Machine-learning estimates, not calculations

According to ML-HSE06, a Re atom occupying an In lattice site next to a C atom occupying an In lattice site in bixbyite In2O3 has a complex binding energy (C_In^+ + Re_In^4+ -> (C_In–Re_In)^5+, energy cost of separating the pair) of -0.05 eV.

At the ML-HSE06 level, an Y atom occupying a Ga lattice site next to a Ga-on-As antisite in zinc blende GaAs (F-43m) shows a complex binding energy (Ga_As^2- + Y_Ga^0 -> (Ga_As–Y_Ga)^2-, energy cost of separating the pair) of -0.03 eV.

At the ML-estimated HSE06 level, a Ca atom occupying a Hf lattice site next to a Br atom occupying an O lattice site in HfO2 (Pca2_1) shows a complex binding energy (n-type limit, EF = Ec, energy cost of separating the pair) of 0.34 eV.

At the estimated HSE06 level, a native O interstitial next to interstitial N in α-quartz SiO2 (remark: shallow levels aren't counted) shows an E(+/0) - E_VBM of 2.28 eV.

According to estimated HSE06, a native C interstitial next to a Pd atom occupying a C lattice site in 4H-SiC has a complex binding energy (neutral pair from neutral constituents, energy cost of separating the pair) of 2.49 eV.

At the ML-estimated HSE06 level, interstitial Ni next to substitutional Ga in diamond-cubic Ge (Fd-3m) (remark: shallow levels aren't counted) shows an E(0/-) - E_VBM of 0.28 eV.

At the surrogate HSE06 level, a vacancy on the Ge sublattice next to a N atom occupying a Si lattice site in zinc blende SiGe (atomically ordered alloy) (remark: shallow levels aren't counted) shows an E(0/-) - E_VBM of 0.37 eV.

According to estimated HSE06, a Si atom occupying an Al lattice site next to a Si atom occupying an Al lattice site in θ-Al2O3 has a complex binding energy (Si_Al^- + Si_Al^+ -> (Si_Al–Si_Al)^0, energy cost of separating the pair) of 0.94 eV.

At the estimated r2SCAN level, vacancy-assisted diffusion of substitutional Ta on Ga sites in zinc blende GaSb (F-43m) (charge state +2) shows a migration barrier of 1.92 eV.

At the ML-HSE06 level, O on N's site next to interstitial Cl in wurtzite AlN (P63mc) (remark: shallow levels aren't counted) shows an E(+/0) - E_VBM of 2.14 eV.

According to estimated HSE06, interstitial Mn next to substitutional C in Si-I has a complex binding energy (C_Si^0 + Mn_i^0 -> (C_Si–Mn_i)^0, energy cost of separating the pair) of 0.19 eV.

According to estimated HSE06, a Si-on-Hf antisite next to a Mn atom occupying a Hf lattice site in HfSiO4 (I4_1/amd) has a complex binding energy (Mn_Hf^0 + Si_Hf^0 -> (Mn_Hf–Si_Hf)^0, energy cost of separating the pair) of 0.27 eV.

According to ML-predicted HSE06, interstitial Co next to a Li atom occupying an Y lattice site in C-type Y2O3 has a complex binding energy (Li_Y^2- + Co_i^+ -> (Li_Y–Co_i)^-, energy cost of separating the pair) of 1.32 eV.

At the surrogate HSE06 level, interstitial K next to a Ge atom occupying a Ga lattice site in hexagonal GaN shows a complex binding energy (neutral pair from neutral constituents, energy cost of separating the pair) of -0.34 eV.

At the ML-estimated HSE06 level, As on Zr's site next to Ti on Hf's site in HfZrO4 (Pc) (an ordered alloy) shows a complex binding energy (As_Zr^+ + Ti_Hf^+ -> (As_Zr–Ti_Hf)^2+, energy cost of separating the pair) of 0.28 eV.

At the ML-r2SCAN level, vacancy-assisted diffusion of substitutional Y on N sites in WC-type TaN (P-6m2) shows a migration barrier of 4.88 eV.

At the ML-predicted HSE06 level, a native Zn interstitial next to a native Zn interstitial in wurtzite ZnO (P6_3mc) (remark: shallow levels aren't counted) shows an E(4+/2+) - E_VBM of 1.99 eV.

According to ML-estimated HSE06, an I atom occupying an O lattice site next to a Ba atom occupying a Sr lattice site in tetragonal SrTiO3 (remark: shallow levels aren't counted) has an E_CBM - E(4+/3+) of 3.02 eV.

At the ML-HSE06 level, vacancy-assisted diffusion of substitutional Cu on Zr sites in monoclinic ZrO2 (P2_1/c) (charge state -6) shows a migration barrier of 2.32 eV.

At the ML-estimated HSE06 level, a native B interstitial next to a Ca atom occupying a B lattice site in h-BN (P6_3/mmc) shows a complex binding energy (neutral pair from neutral constituents, energy cost of separating the pair) of 4.75 eV.

According to surrogate HSE06, Ca on Ga's site next to K on Ga's site in β-Ga2O3 (C2/m) has a complex binding energy (Ca_Ga^- + K_Ga^0 -> (Ca_Ga–K_Ga)^-, energy cost of separating the pair) of 0.61 eV.

According to ML-predicted HSE06, interstitial Zr diffusion in zinc blende AlAs (F-43m) (charge state 0) has a migration barrier of 1.85 eV.

At the estimated HSE06 level, a Zn atom occupying a Ga lattice site next to a F atom occupying a P lattice site in zinc blende GaP (F-43m) (remark: shallow levels aren't counted) shows an E(0/-) - E_VBM of 1.55 eV.

According to ML-r2SCAN, interstitial P diffusion in rhombohedral YOF (R-3m) (charge state +1) has a migration barrier of 1.19 eV.